Rough figures, taken from calculations and perturbed at random.

Approximate r²SCAN binding energy (positive if they attract) (N_O(+5) + Si_Hf(0) → N_O–Si_Hf(+5)) for a defect pair of a nitrogen-on-oxygen substitution and a silicon-on-hafnium substitution in o-HfO2 (Pca21, orthorhombic) (remark: N_O–Si_Hf(+5) has rearranged away from the named sites; N_O–Si_Hf(+5) may not be converged; the host may rearrange around N_O(+5); N_O(+5) may not be converged): 2.62 eV.
With exchange and correlation described by approximate r2SCAN+rVV10 with HSE06 band edges, the hole barrier from the lower sheet into the upper for a HfNBr/phosphorene heterobilayer (remark: this method failed a lab check: barrier for holes) is 1.55 eV.
Our approximate HSE06 estimate of the transition level above valence band (0/-1) for a defect pair of an aluminum-on-gallium substitution and a beryllium-on-gallium substitution in monoclinic Ga2O3 is about 1.3 eV.
Going by approximate HSE06, the segregation energy (from the interior of Si) for Se replacing Ge or Si at the interface between Si0.75Ge0.25 and the Si(110) substrate (1.19·10¹⁴ at./cm²) (remark: the alloy is an ordered stand-in) should be -0.1 eV.
For a system consisting of Al migration by the interstitial mechanism in GaN (P63mc, wurtzite, charge +1), the approximate r²SCAN migration barrier (within the (0 0 1) plane) is 0.92 eV.
The unrelaxed work of separation that approximate r2SCAN+rVV10 assigns to monolayer PtSe2 on Zr(0001) is 2.8 J/m².
If approximate r2SCAN+rVV10 with HSE06 band edges is used for a CdI2/HfSe2 heterobilayer, the resulting electron barrier from the lower sheet into the upper is 0.9 eV.
If you need the metastable transition level above valence band (+3/+2) for a defect pair of an arsenic-on-nitrogen substitution and a carbon-on-gallium substitution in hexagonal GaN (remark: As_N–C_Ga can rearrange into a lower defect), approximate HSE06 gives about 0.5 eV.
Turning to the junction between MgSSe (Se content 37.5%) and CdSSe (Se content 6.25%), (110) orientation, at the in-plane lattice constant of InP, the approximate HSE06 with spin–orbit coupling electron barrier from the first layer into the second amounts to about -1.17 eV.
